Estimates from a network trained on simulations for real and hypothetical materials

With ML-HSE06 hybrid DFT, we obtain for tetragonal KGdUTe₆ (potassium gadolinium uranium telluride) in I4/m a predicted VBM–CBM gap of 0.04 eV.

Calculations on cubic Ca₃B₃O₁₀ in P23 with ML-r2SCAN meta-GGA yield a formation enthalpy of -2.57 eV/atom.